These calculated values have been blurred a little, so none is exact

compound	space group	case	theory	remark	result
2H-WSe2	-	vacant W site complexed with substitutional N on the Se site (Va_W–N_Se)	approximate HSE	-	transition level ε(3-/2-) measured down from the CBM 0.17 eV
C	Fd-3m	substitutional Sn dopant complexed with a substitutional P dopant (Sn_C–P_C)	approximate HSE	-	pair binding energy for neutral defects (> 0 is attractive) -1.98 eV
MgO	Fm-3m	Na on Mg's site next to Sc on Mg's site	approximate HSE	-	pair binding energy for neutral defects (> 0 is attractive) 6.46 eV
Y3Al5O12	Ia-3d	Cl migration by the vacancy mechanism, garnet, on O's site, paired with a vacancy of O, charge +1	approximate r²SCAN	At the highest saddle the closed shell isn't the lowest electronic state	barrier to long-range migration in three dimensions 3.77 eV